Formula  Space group  Case  Functional  Remark  Result
tetragonal Li2ErPaO5  P4/mmm, no. 123  interstitial protactinium (Pa_i)  an ML model of the study of a defect (r²SCAN+rVV10, against HSE06's band edges)  further charges may be stable  defect's formation energy in mid-gap, under the growth that favours it 0.84 eV
Sb3AsS6  Pmc21  Se on As's site  an ML model of the study of a defect (r²SCAN+rVV10, against HSE06's band edges)  further charges may be stable  defect's formation energy in mid-gap, under the growth that favours it 0.55 eV
tetragonal MgCdSn2As4  I-4, no. 82  aluminum-on-magnesium substitution (Al_Mg), defect formation energy minimized over growth conditions  ML-r²SCAN+rVV10 with HSE06 band edges  further charges may be stable  formation energy with Fermi level in mid gap -0.05 eV
GeNb2O6  C2/c  Li on Ge's site  an ML model of the study of a defect (r²SCAN, against HSE06's band edges)  further charges may be stable  defect's formation energy in mid-gap, under the growth that favours it 0.83 eV
monoclinic RbBSe3  P21/c, no. 14  bromine-on-selenium substitution (Br_Se), defect formation energy minimized over growth conditions  ML-r²SCAN+rVV10 with HSE06 band edges  further charges may be stable  formation energy with Fermi level in mid gap 1.47 eV
monoclinic MgZnSe2  Cm, no. 8  carbon-on-selenium substitution (C_Se), defect formation energy minimized over growth conditions  ML-r²SCAN+rVV10 with HSE06 band edges  further charges may be stable  formation energy with Fermi level in mid gap 3.70 eV
tetragonal platinum monosulfide  P42/m, no. 84  interstitial hydrogen atom (H_i), defect formation energy minimized over growth conditions  ML-r²SCAN with HSE06 band edges  further charges may be stable  formation energy with Fermi level in mid gap 0.69 eV
Cu2BeSiTeS3  Cm  Cu vacancy, in the growth that favours it most  ML-r²SCAN with HSE06 band edges  further charges may be stable  formation energy with Fermi level in mid gap -0.11 eV